# Machine-learning estimates

[ML-HSE06] Bi2Mn3S4 [Fmm2]: predicted band gap Eg = 0.00 eV
[ML-HSE06] AlCo2LaO5 [P4/n]: predicted band gap Eg = 3.47 eV
[ML-HSE06] SrNiF4 [I-4]: predicted band gap Eg = 6.42 eV
[ML-HSE06] Ra4GeO2 [I-42d]: predicted band gap Eg = 0.57 eV